Surrogate-model predictions

We ran estimated r2SCAN+rVV10 on La$_{2}$TiO$_{5}$ (001) grown on rhombohedral BaTiO$_{3}$ (11$\bar{2}$0) and found that its ideal work of separation is 1.6 J/m². When V$_{3}$Ge (100) grown on rhombohedral InSe (0001) is calculated with estimated r2SCAN+rVV10 (remark: this method failed a lab check: work of separation), the ideal work of separation is 1.8 J/m². We ran estimated r2SCAN+rVV10 on W$_{2}$B (101) grown on PbTe (100) (remark: this method failed a lab check: work of separation) and found that its ideal work of separation is 2 J/m². When TiO (201) grown on Nb$_{2}$Se$_{3}$ (10$\bar{1}$) is calculated with estimated r2SCAN+rVV10, the ideal work of separation is 1.5 J/m². When P63/mmc Hf(0001) on I4/mmm Hf3Te2(001) is calculated with estimated r2SCAN+rVV10, the ideal work of separation is 1.7 J/m². We ran estimated r2SCAN+rVV10 on MoN (11$\bar{2}$0) grown on GaP (110) (remark: this method failed a lab check: work of separation) and found that its ideal work of separation is 1.9 J/m². We ran estimated r2SCAN+rVV10 on Ti$_{5}$Si$_{4}$ (001) grown on bcc W (100) and found that its ideal work of separation is 5.4 J/m². We ran estimated r2SCAN+rVV10 on Zr$_{2}$InN (0001) grown on Fe$_{2}$B (101) and found that its ideal work of separation is 4.4 J/m². When YB$_{12}$ (100) grown on CdP$_{2}$ (100) is calculated with estimated r2SCAN+rVV10 (remark: this method failed a lab check: work of separation), the ideal work of separation is 1.3 J/m². We ran estimated r2SCAN+rVV10 on MoP (10$\bar{1}$0) grown on W$_{5}$Si$_{3}$ (100) and found that its ideal work of separation is 2.4 J/m². When YP (100) grown on ThOS (001) is calculated with estimated r2SCAN+rVV10 (remark: this method failed a lab check: work of separation), the ideal work of separation is 1.3 J/m². When Pmc21 AlGaN2(010) [wurtzite (10-10)] on Pnma Sr2Si(001) is calculated with estimated r2SCAN+rVV10, the ideal work of separation is 1.4 J/m². When AuZn (100) grown on SrNb$_{4}$O$_{6}$ (001) is calculated with estimated r2SCAN+rVV10, the ideal work of separation is 1.4 J/m². We ran estimated r2SCAN+rVV10 on RbHoO$_{2}$ (10$\bar{1}$4) grown on ZnAs (100) and found that its ideal work of separation is 0.6 J/m². We ran estimated r2SCAN+rVV10 on hexagonal BN (0001) grown on Sc$_{2}$S$_{3}$ (001) and found that its ideal work of separation is 0.3 J/m². When TbPO$_{4}$ (100) grown on YPO$_{4}$ (100) is calculated with estimated r2SCAN+rVV10, the ideal work of separation is 1.9 J/m². We ran estimated r2SCAN+rVV10 on Al (111) grown on hexagonal Co (10$\bar{1}$1) and found that its ideal work of separation is 4.1 J/m². When IrO$_{2}$ (110) grown on LiH (100) is calculated with estimated r2SCAN+rVV10 (remark: this method failed a lab check: work of separation), the ideal work of separation is 2.6 J/m². When BaMoO$_{4}$ (001) grown on KCuO$_{2}$ (010) is calculated with estimated r2SCAN+rVV10, the ideal work of separation is 0.2 J/m². We ran estimated r2SCAN+rVV10 on Gd$_{3}$BiO$_{3}$ (100) grown on Sb$_{2}$S$_{3}$ (100) and found that its ideal work of separation is 0.9 J/m². When Pm-3m Cu3Au(100) on I-43d Y2C3(100) is calculated with estimated r2SCAN+rVV10, the ideal work of separation is 2.2 J/m². We ran estimated r2SCAN+rVV10 on ScAlN$_{2}$ (010) [wurtzite (10-10)] grown on SiC$_{2}$N$_{4}$ (110) and found that its ideal work of separation is 0.8 J/m². When Cu$_{3}$Ge (001) grown on Fe (111) is calculated with estimated r2SCAN+rVV10, the ideal work of separation is 3.3 J/m². We ran estimated r2SCAN+rVV10 on V$_{3}$B$_{2}$ (201) grown on Al (100) and found that its ideal work of separation is 3.7 J/m². We ran estimated r2SCAN+rVV10 on a Bi (0001)/TaN (001) (rock salt type) stack (remark: this method has passed no lab check, and failed one on pairs that react) and found that its ideal work of separation is 1 J/m². We ran estimated r2SCAN+rVV10 on Ta$_{2}$C (01$\bar{1}$1) grown on Zr$_{3}$O (10$\bar{1}$1) and found that its ideal work of separation is 3.2 J/m². We ran estimated r2SCAN+rVV10 on hexagonal C (0001) grown on NiB (111) and found that its ideal work of separation is 0.4 J/m². When V$_{2}$C (110) grown on K$_{2}$PdCl$_{4}$ (001) is calculated with estimated r2SCAN+rVV10 (remark: this method failed a lab check: work of separation), the ideal work of separation is 2 J/m². When Im-3m Fe(110) on P63/mmc Ti(0001) is calculated with estimated r2SCAN+rVV10, the ideal work of separation is 5.3 J/m². When CuGaO$_{2}$ (01$\bar{1}$2) grown on CaSe (100) is calculated with estimated r2SCAN+rVV10, the ideal work of separation is 0.6 J/m². We ran estimated r2SCAN+rVV10 on Cmc21 MoP2(010) on Pm-3n Mo3Ge(100) and found that its ideal work of separation is 3.4 J/m². We ran estimated r2SCAN+rVV10 on CoGe$_{2}$ (110) grown on Ta$_{3}$AlC$_{2}$ (0001) and found that its ideal work of separation is 4.5 J/m².